Surrogate-model predictions for known or invented materials (not first-principles results)

formula  space group  case  functional  remark  result
amorphous Al59In41 oxide  -  -  ML-r2SCAN with HSE06's shift  a learned potential made the glass; this method failed a lab check  estimated optical band gap (Tauc) 3.33 eV
a-Ga<sub>7</sub>As<sub>39</sub>Te<sub>54</sub>  -  -  ML-r2SCAN+D3  a learned potential made the glass  estimated bandgap without tail states 1.02 eV
tetragonal V<sub>3</sub>Cr<sub>2</sub>Si (vanadium chromium silicide)  P4/mmm, #123  -  ML-r²SCAN  -  plasma energy 3.37 eV
body-centered cubic Nb  -  single zirconium impurity atom  ML-r²SCAN  -  enthalpy of dissolution of the solute from its elemental form 0.41 eV
Fd-3m C(110) on Fm-3m ScN(100)  -  -  ML-r2SCAN+rVV10 with HSE06 band edges  -  valence-band edge of C above that of ScN -1.14 eV
Zr8ON8  R3m  -  ML-r²SCAN  -  E<sub>form</sub> -2.02 eV/atom
tetragonal Ca<sub>2</sub>SnGe<sub>2</sub> (calcium tin germanide)  P4/mbm, #127  V<sub>Ca</sub> migration, path: the easiest  ML-r2SCAN on a learned potential's paths  -  activation energy for migration 1.17 eV
orthorhombic intermetallic LaYPtAl  Amm2, #38  -  ML-r²SCAN  -  bulk modulus B<sub>0</sub> 72 GPa